Machine-learning estimates, not calculations

Pm-3m TiRu(111) on Fm-3m TaN(100); ML-predicted r²SCAN+rVV10; work of separation (WoS): 3.48 J/m^2